Machine-learning estimates, not calculations

{"formula": "Fm-3m Cs2TeCl6(110) on F-43m BN(100)", "xc": "ML-predicted r²SCAN+rVV10", "work of separation per unit area [J m⁻²]": 0.29}
{"formula": "film of cubic PmPo(100) on orthorhombic GaO2H(100)", "xc": "ML-predicted r²SCAN+rVV10", "remark": "this method failed a lab check: work of separation", "work of separation per unit area [J m⁻²]": 1}
{"formula": "film of cubic Mo3Ga(100) on cubic lanthanum monotelluride (100)", "xc": "ML-predicted r²SCAN+rVV10", "work of separation per unit area [J m⁻²]": 1.95}
{"formula": "platinum(111)/rock salt-structured vanadium carbide (110)", "xc": "ML-predicted r²SCAN+rVV10", "remark": "this method has passed no lab check, and failed one on pairs that react", "interface separation energy [J m⁻²]": 4.73}